We used a machine-learned model to estimate what the named method would give for every value below; these are not calculations or measurements. Some random noise has been added.

With the estimated r2SCAN+rVV10 functional, the relaxed work of separation (cost per unit area of detaching the film, with the impurity on the more favourable face) for Fe(110) in contact with Hf-ended SrHfO3(010) (orthorhombic perovskite structure) across an interface containing an amount of B equivalent to 0.33 ML (remark: this method failed a lab check: a work of adhesion's change between two substrates) works out to 1.5 J/m2.
Question: For Nb(110) bonded to matlockite-type LaOCl(001) with 8.9 N atoms per square nanometre in between (remark: this method failed a lab check: a work of adhesion's change between two substrates), what is the film-substrate work of separation (including relaxation, with the impurity remaining on the surface where it is more stable) in estimated r2SCAN+rVV10? Answer: about 0.7 J/m².
When Mo(110)/LaScO3(001) (orthorhombic perovskite structure) with a sheet density of 1.1e15 P atoms per cm² between film and substrate (remark: not checked against measurements) is treated with estimated r2SCAN, the relaxed separation work (lower of the values for leaving the impurity on the film or on the substrate) is 0.8 J/m².
Applied to Ru(0001) on C-ended tungsten carbide-type WC(0001) with 2.7e14 atoms/cm² of Mg trapped beneath the film (remark: this method has passed no lab check, and failed one on pairs that react), estimated r2SCAN+rVV10 gives the work of adhesion (energy per area to part the interface into relaxed surfaces, leaving the impurity where the energy is lower) as 3.51 J/m2.
The value we adopt for the estimated r2SCAN+rVV10 separation energy per unit area (after relaxation, impurity kept on the side that minimizes the energy) of Pt(001) on SrF2(111) (fluorite structure) with 7.8 atoms of Cr per square nanometre between them (remark: this method failed a lab check: a work of adhesion's change between two substrates) is 1.20 J/m2.
For the Pd(001)/B-ended Mo2B(001) (CuAl2 structure) stack with 13.1 atoms/nm² of S between the layers (remark: not checked against measurements), estimated r2SCAN gives the work of separation as about 1.5 J/m².
Based on estimated r2SCAN, the relaxed separation work for the CuZn(110)/Zr-ended 211 MAX-type Zr2SnC(0001) stack with O at 2/3 monolayer coverage between the layers (remark: not checked against measurements) is estimated at 0.4 J/m².
For the interfacial work of separation of an interface holding 1.2e15 Cr atoms per square centimetre between Au(001) and Hf-ended orthorhombic perovskite-type SrHfO3(101) (remark: not checked against measurements), estimated r2SCAN yields 1.3 J/m2.
